film of Si0.5Ta0.5O1.93N0.21 on MoS2 monolayer | ML-r2SCAN with hybrid band edges (remark: a learned potential made the glass; this method failed a lab check) | electron barrier: 1.35 eV
amorphous Al0.9Nb0.1O1.6 on 4H-SiC | ML-r2SCAN with hybrid band edges (remark: a learned potential made the glass; this method failed a lab check) | electron barrier: 0.72 eV
film of Zr0.8Sr0.2O1.8 on MoTe2 monolayer | ML-r2SCAN with hybrid band edges (remark: a learned potential made the glass; this method failed a lab check) | electron barrier: 2.12 eV
amorphous Zn0.9Ti0.1O1.1 on monolayer MoSe2 | ML-r2SCAN with hybrid band edges (remark: a learned potential made the glass; this method failed a lab check) | electron barrier: 0.36 eV
amorphous Y0.8Mg0.2O1.4 on Ge | ML-r2SCAN with hybrid band edges (remark: a learned potential made the glass; this method failed a lab check) | electron barrier: 2.53 eV
amorphous La0.7Ti0.3O1.65 on GaN | ML-r2SCAN with hybrid band edges (remark: a learned potential made the glass; this method failed a lab check) | electron barrier: 1.73 eV
film of P0.8Lu0.2O2.3 on GaN | ML-r2SCAN with hybrid band edges (remark: a learned potential made the glass; this method failed a lab check) | electron barrier: 4.57 eV
amorphous Sr0.7Al0.3O0.84N0.21 on GaN | ML-r2SCAN with hybrid band edges (remark: a learned potential made the glass; this method failed a lab check) | electron barrier: 0.91 eV
film of Ge0.6Hf0.4Se2 on Ga2AsP | ML-r2SCAN with hybrid band edges (remark: a learned potential made the glass; this method failed a lab check) | electron barrier: 0.80 eV
film of Al0.5B0.5O0.33N0.78 on Si | ML-r2SCAN with hybrid band edges (remark: a learned potential made the glass; this method failed a lab check) | electron barrier: 1.77 eV
film of La0.6Ca0.4O1.3 on Si | ML-r2SCAN with hybrid band edges (remark: a learned potential made the glass; this method failed a lab check) | electron barrier: 1.49 eV
amorphous SnSrO3 on 4H-SiC | ML-r2SCAN with hybrid band edges (remark: a learned potential made the glass; this method failed a lab check) | electron barrier: -1.24 eV
amorphous Zr0.8Nb0.2O2.1 on Si | ML-r2SCAN with hybrid band edges (remark: a learned potential made the glass; this method failed a lab check) | electron barrier: 0.69 eV
film of Al0.5Y0.5O1.29N0.14 on GaAs | ML-r2SCAN with hybrid band edges (remark: a learned potential made the glass; this method failed a lab check) | electron barrier: 1.96 eV
amorphous Nd0.6Al0.4O1.5 on GaN | ML-r2SCAN with hybrid band edges (remark: a learned potential made the glass; this method failed a lab check; 4f levels left out) | electron barrier: 1.82 eV
film of GaO1.29N0.14 on Ge | ML-r2SCAN with hybrid band edges (remark: a learned potential made the glass; this method failed a lab check) | electron barrier: 0.25 eV